Crystal & Space group & System & Method & Ionization potential [eV] \\
\hline
SrSnF6 & R-3 & (0001) surface, from the bulk band edges & ML-DFT-r2SCAN & 10.4 \\
pyroxene NaGe$_{2}$VO$_{6}$ & - & (110) surface plane, from the bulk band edges & ML-r2SCAN+U & 5.8 \\
ZnSrBaAsP & Cmc2$_{1}$, no. 36 & (100) surface plane, from the bulk band edges & ML-DFT-HSE06 & 3.7 \\
C$_{23}$H$_{28}$NO$_{3}$P & P1, no. 1 & (001) surface plane, from the bulk band edges & ML-DFT-HSE06 & 5.7 \\
Cr$_{7}$NbS$_{21}$O$_{2}$ & Cm, no. 8 & (010) surface plane, from the bulk band edges & ML-r2SCAN+rVV10 & 5.5 \\
Sr2Fe2O2Se3 & C2/m & (100) surface, from the bulk band edges & ML-r2SCAN+rVV10 & 5.0 \\
Ta$_{2}$BaS$_{6}$ & Pmma, no. 51 & (101) surface plane, from the bulk band edges & ML-DFT-r2SCAN & 5.6 \\
Mg$_{3}$RuO$_{8}$B$_{2}$ & C2/m, no. 12 & (401) surface plane, from the bulk band edges & ML-DFT-HSE06 & 6.5 \\
Ra$_{2}$GeS$_{4}$ & Ama2, no. 40 & (100) surface plane, from the bulk band edges & ML-DFT-HSE06 & 5.3 \\
ScMnTlTe$_{3}$ & Cmcm, no. 63 & (010) surface plane, from the bulk band edges & ML-r2SCAN+rVV10 & 4.2 \\
BiBF$_{6}$ & R$\bar{3}$, no. 148 & (01$\bar{1}$2) surface plane, from the bulk band edges & ML-DFT-r2SCAN & 9.1 \\
Al$_{3}$CoO$_{6}$ & Ia$\bar{3}$, no. 206 & (111) surface plane, from the bulk band edges & ML-DFT-HSE06 & 8.3 \\
C$_{13}$H$_{9}$N$_{3}$O$_{2}$ & P2$_{1}$, no. 4 & (101) surface plane, from the bulk band edges & ML-DFT-r2SCAN & 5.7 \\
ZnRb$_{2}$O$_{2}$ & P2$_{1}$/c, no. 14 & (11$\bar{1}$) surface plane, from the bulk band edges & ML-DFT-r2SCAN & 2.9 \\
Nb$_{2}$CaO$_{6}$ & Pbam, no. 55 & (041) surface plane, from the bulk band edges & ML-DFT-HSE06 & 7.8 \\
MnCaSrF$_{6}$ & P312, no. 149 & (2$\bar{1}$$\bar{1}$2) surface plane, from the bulk band edges & ML-DFT-HSE06 & 6.8 \\
Bi$_{3}$Sc$_{2}$BrO$_{7}$ & Cm, no. 8 & (20$\bar{1}$) surface plane, from the bulk band edges & ML-DFT-HSE06 & 6.7 \\
Rb2PtBr6 & Fm-3m & (110) surface, from the bulk band edges & ML-r2SCAN+rVV10 & 6.8 \\
In$_{3}$Cr$_{15}$Sc$_{2}$O$_{30}$ & R$\bar{3}$, no. 148 & (21$\bar{3}$4) surface plane, from the bulk band edges & ML-DFT-r2SCAN & 5.3 \\
AcLa$_{7}$O$_{8}$Te$_{2}$Se$_{2}$ & Amm2, no. 38 & (102) surface plane, from the bulk band edges & ML-DFT-HSE06 & 4.4 \\
KCrUO$_{9}$N & P2$_{1}$/c, no. 14 & (100) surface plane, from the bulk band edges & ML-DFT-HSE06 & 8.4 \\
GaB26As27 & F-43m & (110) surface, from the bulk band edges & ML-DFT-HSE06 & 5.3 \\
AgGa5Se8 & P-42m & (103) surface, from the bulk band edges & ML-r2SCAN+rVV10 & 5.6 \\
C$_{15}$H$_{8}$ClN$_{2}$O$_{3}$Re & C2/m, no. 12 & (001) surface plane, from the bulk band edges & ML-DFT-r2SCAN & 5.9 \\